Neural-network predictions (not simulated directly).

crystal & symmetry & system & theory & remark & result \\
\hline
amorphous Se93Al7 oxynitride with 15% N & - & - & ML-DFT-r2SCAN & a learned potential made the glass & formation energy -1.40 eV/atom \\
PbRu2Mg4 & R-3m, #166 & - & ML-DFT-r2SCAN & - & shear modulus 30.4 GPa \\
amorphous magnesium silicon tantalum oxide (Si/(Mg+Si+Ta) = 0.35, Ta/(Mg+Si+Ta) = 0.28) & - & - & ML-r2SCAN with HSE06's shift & a learned potential made the glass; this method failed a lab check & estimated Tauc gap 5.23 eV \\
amorphous aluminum hafnium titanium zirconium oxide (Hf/(Al+Hf+Ti+Zr) = 0.23, Ti/(Al+Hf+Ti+Zr) = 0.2, Zr/(Al+Hf+Ti+Zr) = 0.09) & - & - & ML-r2SCAN with HSE06's shift & a learned potential made the glass; this method failed a lab check & estimated Tauc gap 4.38 eV \\
ZnLi2I4 & P21/c, #14 & - & ML-DFT-HSE06 & - & estimated band gap 4.47 eV \\
Hf7Ag2O9 & P-62m & - & ML-r2SCAN+U & - & estimated band gap 0.00 eV \\
Nb4P6OBr12 & I-43m, #217 & - & ML-r2SCAN and HSE06 & - & electronic permittivity 4.58 \\
MnNb4Ge3 & I4/mcm, #140 & - & ML-r2SCAN, quasi-harmonic to first order & - & mean linear thermal expansion at 300 K by r2SCAN 8.6 10⁻⁶/K \\
Ti2DyNaO6 & Imm2, #44 & - & ML-DFT-HSE06 & 4f levels left out & estimated band gap 4.10 eV \\
K2MgP2S6 & P63/m & (12-31) surface & ML-DFT-r2SCAN & - & ionization energy 5.43 eV \\
SiGe(110) (F-43m)/K3Sb(10-11) (P63/mmc), coincidence cell 2 & - & - & ML-r2SCAN+rVV10 with HSE06 band edges & - & valence offset (film less substrate) 0.35 eV \\
PbTi0.25Hf0.75O3/SrTi0.25Hf0.75O3 heterostructure grown on SrHfO3(001) & - & - & an ML model of a dielectric-dependent hybrid + SOC & this method failed a lab check & hole barrier from the first layer into the second 1.07 eV \\
TlCsSbF5 & Cmcm, #63 & - & ML-DFT-HSE06 & - & electronic permittivity 2.63 \\
NbPd3(101) (I4/mmm)/SrTiO3(100) (Pm-3m) & - & - & ML-r2SCAN+rVV10 & this method failed a lab check & work of separation 2.79 J/m² \\
Sc2PbTeO8 & Cmmm, #65 & at T = 300 K & ML-r2SCAN+U & - & isotopically pure lattice thermal conductivity 15.5 W/(m K) \\
Pd8Fe2As & C2/m, #12 & (20-1) surface & ML-DFT-r2SCAN & - & work function 4.70 eV \\